Surrogate-model predictions

With surrogate HSE06 hybrid DFT, we obtain for C on O's site next to interstitial Cu in α-Al2O3 (space group R-3c) (remark: shallow levels aren't counted) a (6+/5+) CTL below the CBM of 7.48 eV.
Calculations on a sodium–copper defect pair (Na_i–Cu_i) in C-type Sc2O3 with ML-predicted HSE06 hybrid DFT yield an E_bind (Cu_i^{3+} + Na_i^{1+} ⇌ (Cu_i–Na_i)^{4+}, positive means attraction) of -0.56 eV.
Calculations on a copper–tellurium defect pair (Cu_i–Te_O) in orthorhombic HfO2 (space group Pca21, orthorhombic) with estimated HSE06 hybrid DFT yield an E_bind (E_F at midgap, positive means attraction) of 0.67 eV.
Calculations on a lithium–indium defect pair (Li_Sn–In_Sn) in cassiterite (SnO2) with ML-estimated HSE06 hybrid DFT yield an E_bind (In_Sn^{1-} + Li_Sn^{1-} ⇌ (In_Sn–Li_Sn)^{2-}, positive means attraction) of 0.18 eV.
With estimated HSE06 hybrid DFT, we obtain for a zirconium–carbon defect pair (Zr_B–C_B) in hexagonal BN an E_bind (C_B^{0} + Zr_B^{1-} ⇌ (C_B–Zr_B)^{1-}, positive means attraction) of 1.15 eV.
With estimated HSE06 hybrid DFT, we obtain for a nitrogen–beryllium defect pair (N_As–Be_In) in CuAu-I ordered In0.5Ga0.5As (space group P-4m2, tetragonal) (ordered alloy structure) an E_bind (neutral defects, positive means attraction) of -0.29 eV.
Calculations on a titanium–sodium defect pair (Ti_W–Na_W) in 2H-WSe2 (space group P63/mmc, hexagonal) with ML-estimated HSE06 hybrid DFT yield an E_bind (Na_W^{1-} + Ti_W^{2-} ⇌ (Na_W–Ti_W)^{3-}, positive means attraction) of -0.06 eV.
Calculations on a nitrogen–beryllium defect pair (N_O–Be_Hf) in monoclinic ordered Hf0.5Zr0.5O2 (space group Pc, monoclinic) (ordered alloy structure) with ML-predicted HSE06 hybrid DFT (remark: shallow levels aren't counted) yield a (2+/1+) CTL above the VBM of 2.21 eV.